ML estimates for possibly hypothetical materials (not first-principles results).

We ran ML-r²SCAN+rVV10 on an Ir (001)/B-terminated Ta2B (001) (CuAl2 structure) stack (remark: this method failed a lab check) and found that its work of separation (WoS) is 5.94 J m⁻².

When La0.6Ta0.4O1.9 on a Si substrate is calculated with ML-r²SCAN with hybrid band edges (remark: a learned potential made the glass; this method failed a lab check), the conduction band discontinuity (La0.6Ta0.4O1.9 minus Si) is 1.65 eV.

When amorphous Y0.55Ta0.41Sc0.04O1.91 is calculated with ML-r2SCAN (remark: a learned potential made the glass), the formation energy is -3.32 eV per atom.

We ran ML-HSE06 on monoclinic K3La2Mg14CuO19 [C2/c] and found that its predicted band-gap energy is 3.20 eV.

When GaGe3N5 [P21] is calculated with ML-r2SCAN, the valence-band hole effective mass is 1.86 m_0.

We ran ML-r²SCAN+rVV10 with HSE06 band edges on the cubic GaAs (110)/orthorhombic BaGeO3 (001) heterojunction and found that its valence band lineup (GaAs measured from BaGeO3) is 3.56 eV.

When tetragonal Sr2MgAlP3 [P4/mmm] is calculated with ML-HSE06, the high-frequency dielectric constant is 7.38.

We ran ML-HSE06 on a (2-10) slab of triclinic Ti2WO7 [P-1] (from the bulk band edges) and found that its ionization potential is 8.85 eV.